Values estimated by a neural network for known or invented materials (not calculations).

With ML-r2SCAN+rVV10 with HSE06 band edges, we obtain for the orthorhombic CaTiO3(001)/cubic Y2O3(110) interface a valence band lineup (film measured from the substrate) of -0.23 eV.
Calculations on the cubic CdS(110)/zircon-type NbBO4(110) interface with ML-r2SCAN+rVV10 with HSE06 band edges yield a valence band lineup (film measured from the substrate) of 2.37 eV.
Calculations on the cubic BaF2(111)/orthorhombic P(010) interface with ML-r2SCAN+rVV10 with HSE06 band edges yield a valence band lineup (film measured from the substrate) of -4.62 eV.
With ML-r2SCAN+rVV10 with HSE06 band edges, we obtain for Pnma La2TiO5(001) on R-3m Sb2Te3(0001) a valence band lineup (film measured from the substrate) of -1.48 eV.
With ML-r2SCAN+rVV10 with HSE06 band edges, we obtain for the tetragonal Ba2PbO4(001)/tetragonal AcOCl(001) interface a valence band lineup (film measured from the substrate) of 2.21 eV.
Calculations on Fd-3m MgAl2O4(110) on I-42m Ag2ZnSnS4(001) with ML-r2SCAN+rVV10 with HSE06 band edges yield a valence band lineup (film measured from the substrate) of -2.55 eV.
Calculations on Fm-3m CdF2(111) on F-43m GaAs(111)B, fit 2 with ML-r2SCAN+rVV10 with HSE06 band edges yield a valence band lineup (film measured from the substrate) of -4.72 eV.
Calculations on the rhombohedral Sb2Te3(0001)/monoclinic Ta2O5(100) interface with ML-r2SCAN+rVV10 with HSE06 band edges yield a valence band lineup (film measured from the substrate) of 3.87 eV.
Calculations on the trigonal BeF2(10-10)/trigonal Te(10-10) interface with ML-r2SCAN+rVV10 with HSE06 band edges yield a valence band lineup (film measured from the substrate) of -6.86 eV.
With ML-r2SCAN+rVV10 with HSE06 band edges, we obtain for the trigonal CaMg2Sb2(10-11)/grossite CaAl4O7(100) interface a valence band lineup (film measured from the substrate) of 4.31 eV.
Calculations on the tetragonal CaO2(001)/SiO2(101) [I-42d] interface, coincidence cell 3 with ML-r2SCAN+rVV10 with HSE06 band edges yield a valence band lineup (film measured from the substrate) of 2.40 eV.
With ML-r2SCAN+rVV10 with HSE06 band edges, we obtain for the hexagonal MoTe2(0001)/trigonal BaMg2P2(0001) interface a valence band lineup (film measured from the substrate) of -0.52 eV.
With ML-r2SCAN+rVV10 with HSE06 band edges, we obtain for P2/c InTaO4(010) on Pmn21 AgCu2PS4(110) a valence band lineup (film measured from the substrate) of -2.20 eV.
With ML-r2SCAN+rVV10 with HSE06 band edges, we obtain for F-43m TbNiSb(110) on Pnma BaI2(101) (remark: 4f levels left out) a valence band lineup (film measured from the substrate) of 2.74 eV.
With ML-r2SCAN+rVV10 with HSE06 band edges, we obtain for the orthorhombic LaInO3(110)/hexagonal perovskite Ba5Ta4O15(0001) interface a valence band lineup (film measured from the substrate) of 0.64 eV.
With ML-r2SCAN+rVV10 with HSE06 band edges, we obtain for the orthorhombic perovskite KNbO3(010)/hexagonal GaN(11-20) interface a valence band lineup (film measured from the substrate) of -2.07 eV.
With ML-r2SCAN+rVV10 with HSE06 band edges, we obtain for the half-Heusler ZrCoBi(110)/tetragonal Ga2AsP(112) [zincblende (110)] interface a valence band lineup (film measured from the substrate) of 0.12 eV.
With ML-r2SCAN+rVV10 with HSE06 band edges, we obtain for the orthorhombic Rb2S3(010)/cubic SrTiO3(110) interface a valence band lineup (film measured from the substrate) of 1.65 eV.
Calculations on the tetragonal AlGaAs2(001) [zincblende (100)]/normal spinel MgIn2S4(100) interface with ML-r2SCAN+rVV10 with HSE06 band edges yield a valence band lineup (film measured from the substrate) of 1.79 eV.
With ML-r2SCAN+rVV10 with HSE06 band edges, we obtain for Pnma CaTiO3(001) on P31c Si3N4(10-10) a valence band lineup (film measured from the substrate) of -2.23 eV.
With ML-r2SCAN+rVV10 with HSE06 band edges, we obtain for the trigonal Pr2O2Se(0001)/orthorhombic CaSc2O4(001) interface (remark: 4f levels left out) a valence band lineup (film measured from the substrate) of 1.74 eV.
Calculations on the tetragonal SnO2(100)/NaNdTe2(0001) [R-3m] interface, coincidence cell 3 with ML-r2SCAN+rVV10 with HSE06 band edges (remark: 4f levels left out) yield a valence band lineup (film measured from the substrate) of -3.51 eV.
With ML-r2SCAN+rVV10 with HSE06 band edges, we obtain for the cubic GaN(110)/orthorhombic BaSiN2(010) interface a valence band lineup (film measured from the substrate) of -1.86 eV.
With ML-r2SCAN+rVV10 with HSE06 band edges, we obtain for P-3m1 SrMg2Bi2(10-11) on Fm-3m CeO2(111) a valence band lineup (film measured from the substrate) of 3.19 eV.